crystal	method	work function difference (film minus the substrate) [eV]
YAg(111)/NbP(001) stack	ML-r2SCAN+rVV10	-1.18
Cmcm TiSi2(021) on P4/mbm Mo3B2(201)	ML-r2SCAN+rVV10	0.15
YPt2(100)/Nb3S4(10-10) stack	ML-r2SCAN+rVV10	0.05
Ni2Si(001)/Nb(110) stack	ML-r2SCAN+rVV10	0.06
Ru(0001)/Fe3Al2Si4(001) stack	ML-r2SCAN+rVV10	0.86
AuSn4(010)/β-Co(100) stack	ML-r2SCAN+rVV10	-0.16
NdCd(111)/Zr2Se(100) stack	ML-r2SCAN+rVV10	-0.98
CuAu(101)/Zr5Ge3(10-10) stack	ML-r2SCAN+rVV10	1.45
Fm-3m NdSe(100) on P4/mbm V3B2(100)	ML-r2SCAN+rVV10	-1.22
Fe(110)/PdSi(111) stack, lattice match 2	ML-r2SCAN+rVV10	0.28
W2B(001)/ZrNi3(0001) stack	ML-r2SCAN+rVV10	0.43
TiAl3(101)/Cr3Si(111) stack	ML-r2SCAN+rVV10	0.21
Au(111)/TiAl3(112) stack	ML-r2SCAN+rVV10	0.99
Fm-3m HfC(100) on Cmcm CrB(010)	ML-r2SCAN+rVV10	-0.04
Sb(0001)/Au(111) stack, lattice match 2	ML-r2SCAN+rVV10	-0.98
Sn(100)/ZrB2(10-11) stack	ML-r2SCAN+rVV10	-0.06
W5Si3(110)/Ag(111) stack	ML-r2SCAN+rVV10	0.19
P63/mmc WB2(0001) on C2/m CuAl(11-2)	ML-r2SCAN+rVV10	0.59
NdPt2(111)/Au(111) stack	ML-r2SCAN+rVV10	-1.46
ZrRh3(111)/PdCoO2(01-15) stack	ML-r2SCAN+rVV10	-0.31
β-MoTe2(001)/Sr3SnO(110) stack, lattice match 2	ML-r2SCAN+rVV10	2.67
R32 Ni3Se2(10-11) on P-6m2 MoN(10-10)	ML-r2SCAN+rVV10	-0.59
TiC(100)/Hf3Ge2(100) stack	ML-r2SCAN+rVV10	1.22
WN(0001)/FePt(001) stack	ML-r2SCAN+rVV10	0.67